These calculated values have been blurred a little, so none is exact

1. alpha-quartz SiO₂ (space group P3₂21), vacancy on the O sublattice neighboring a substitutional C impurity at the O site: approximate hybrid DFT (HSE06) (remark: C_O–v_O(-1) has rearranged away from the named sites; C_O–v_O(-2) has rearranged away from the named sites) E(-2/-1) - E_VBM 5.97 eV